Output of a DFT surrogate for materials that may not exist (not calculations).

At the ML-DFT (r2SCAN) level, BeTiN2 (P63mc) shows an elastic shear modulus of 122 GPa.
At the ML-DFT (r2SCAN) level, YAu2Ga2 (I4/mmm) shows an elastic shear modulus of 24 GPa.
According to ML-r²SCAN+rVV10, Ag2SbTe3 (Immm) has an elastic shear modulus of 23 GPa.
According to ML-r²SCAN+rVV10, In2Te2S (Imm2) has an elastic shear modulus of 14 GPa.